# Neural-network predictions for known or invented materials (not calculations)

Calculations on Ag$_{14}$Au$_7$Ga$_7$Se$_{31}$Sr$_2$ [I$\bar{4}$, tetragonal] with ML-r2SCAN meta-GGA yield an ab-plane effective electron mass of 0.75 m0.
With ML-r2SCAN+U, we obtain for MoO$_8$PdS$_2$ [R$\bar{3}$, rhombohedral] an ab-plane effective electron mass of 11.9 m0.
Calculations on Br$_6$H$_4$MoO$_8$Si$_6$Zn$_2$ [I$\bar{4}$2m, tetragonal] with ML-r2SCAN+rVV10 yield an ab-plane effective electron mass of 4.7 m0.
With ML-r2SCAN+U, we obtain for InLaO$_4$Sr [I4mm, tetragonal] an ab-plane effective electron mass of 0.44 m0.
Calculations on GaTiVO6 [P42nm] with ML-r2SCAN+U yield an ab-plane effective electron mass of 2.54 m0.
With ML-r2SCAN+rVV10, we obtain for CdHgMg$_2$S$_4$ [I$\bar{4}$2m, tetragonal] an ab-plane effective electron mass of 0.230 m0.
With ML-r2SCAN+U, we obtain for B$_2$FeO$_6$Sc [R$\bar{3}$, rhombohedral] an ab-plane effective electron mass of 13.2 m0.
With ML-r2SCAN+U, we obtain for CrNaO$_3$ [P3$_1$12, trigonal] an ab-plane effective electron mass of 13.3 m0.
Calculations on BaC$_4$Mg$_3$O$_{12}$ [R32, rhombohedral] with ML-r2SCAN+U yield an ab-plane effective electron mass of 2.31 m0.
With ML-r2SCAN+U, we obtain for O$_8$RbS$_2$Sc [P$\bar{3}$, trigonal] an ab-plane effective electron mass of 4.3 m0.
Calculations on KS$_8$Y$_5$ [I$\bar{4}$, tetragonal] with ML-r2SCAN meta-GGA yield an ab-plane effective electron mass of 0.92 m0.
Calculations on CuZnScO3 [R3m] with ML-r2SCAN meta-GGA yield an ab-plane effective electron mass of 0.55 m0.
With ML-r2SCAN meta-GGA, we obtain for AlMgS$_7$Sc$_3$ [P6$_3$, hexagonal] an ab-plane effective electron mass of 2.32 m0.
With ML-r2SCAN meta-GGA, we obtain for Ac$_2$Bi$_2$O$_{11}$PtSr$_3$ [P4/mbm, tetragonal] an ab-plane effective electron mass of 0.89 m0.
Calculations on In$_3$NO$_3$ [I4cm, tetragonal] with ML-r2SCAN meta-GGA yield an ab-plane effective electron mass of 0.161 m0.
With ML-r2SCAN meta-GGA, we obtain for HfNPZn [R$\bar{3}$m, rhombohedral] an ab-plane effective electron mass of 0.52 m0.